The (011) face of triclinic As2OSe2 (P-1) was studied in ML-r2SCAN+rVV10, where its ionization potential equals 5.65 eV.
Sr3LaMn4O12 (Pmm2) was studied in ML-r2SCAN+U, where its plasma frequency equals 3.00 eV.
Within ML-DFT-r2SCAN, orthorhombic Sr2VTeO6 (Cmmm) is found to have a shear modulus of 70 GPa.
Within ML-r2SCAN+rVV10 with HSE06 band edges, an As(0001) contact to single-layer BiOBr (remark: this method failed a lab check) is found to have an electron barrier of -0.14 eV.
triclinic C5H5N9O6 (P-1) was studied in ML-r2SCAN+rVV10 (remark: without LO-TO splitting), where its highest zone-center phonon equals 3176 cm-1.
Within ML-DFT-HSE06, a sulfur-on-nitrogen substitution in tetragonal SrTiN2 (P4/nmm) (remark: further charges may be stable) is found to have a transition level above valence band (+1/0) of 1.97 eV.
Within ML-DFT-r2SCAN, a dilute Sc solute in W (Pm-3n) is found to have a heat of solution from its element of 0.52 eV.
Within ML-DFT-r2SCAN, tetragonal Y5Ti35Al2B14As8 (P-4) is found to have a bulk modulus of 139 GPa.
An isolated Pr solute atom in cubic Ru (I-43m) was studied in ML-DFT-r2SCAN, where its heat of solution from its element equals 2.69 eV.
Within ML-r2SCAN+rVV10, monoclinic K2BaPuSe4 (P2/m) is found to have an electron effective mass of 9.5 m_e.
Within ML-DFT-HSE06, LiBe2AlTe4 (Pc) is found to have a predicted band gap of 2.85 eV.
Within ML-DFT-r2SCAN, monoclinic Pd2As8O15 (C2/c) is found to have a predicted band gap of 1.69 eV.
Within ML-PBE0, triclinic La6S2O7 (P1) is found to have a formation energy of -3.35 eV/atom.
hexagonal LiRh3 (P63/mmc) was studied in ML-DFT-r2SCAN, where its formation energy equals -0.06 eV/atom.
Within ML-DFT-r2SCAN, Hf2AgC (Cmcm) is found to have a formation energy of -0.57 eV/atom.
Within ML-r2SCAN+U and PBEsol+U, orthorhombic ZnMnGeO4 (Pnma) is found to have an electronic permittivity of 3.98.